Estimates, from a fitted model

Columns: ML-estimated bandgap [eV]; ML-estimated volume per atom [Å³]
CsI4: 1.51, 46.8
Rb2Pd0.85Ni0.15C2: 2.57, 26.4
AlTeSe0.98S0.02: 1.69, 28.2
CdAg2GeTe4: 0.73, 31.0
Na3Fe2As9S17: 1.49, 22.4
CoLu2O6Ti (space group P21/c): 1.95, 11.27
Al1.84Cu0.16S2.5: 2.98, 18.77
KAl(TeO4)2 (space group P321): 3.37, 13.90
Pr12Sr3CrSe9N10: 1.37, 21.4
GdLa(TaO4)2: 4.79, 13.24
Dy2HfS5: 1.46, 19.86
NaSc(SO3)2: 5.65, 13.82
RbSmCdSe3: 2.43, 30.3
ZrNiWO6: 2.94, 11.20
MnHfS3: 1.67, 20.5
CrSiSe3: 1.13, 22.0
Al1.94In0.06AgS3.5: 3.39, 21.5
Eu0.01Al0.99P0.99Se0.01: 2.39, 20.6
CsPb0.43I3Te0.57: 1.47, 45.8
K2Ga2P2Se9: 2.40, 28.1
Zn0.24Cd0.76O: 2.51, 12.40
K0.25LaRb0.75Se2: 3.11, 33.3
InSe0.98S0.02: 1.32, 28.6
La1.08Bi0.12Sr2.7IrO7.35: 1.06, 14.59
Li0.79Na0.21AsSe2: 1.42, 22.7
BaGeHgTe4: 1.20, 35.2
CuCr0.8Ga0.2S2 (space group I-42d): 1.17, 16.98
Ni3AsO4: 3.06, 10.38
Tb0.1Tm1.9V2O7: 1.34, 11.33
PdAg2Se10: 1.10, 24.4
Al0.9Ga0.1As0.81Sb0.19: 1.77, 23.8
SrIr4P2Ge4: 0.58, 17.05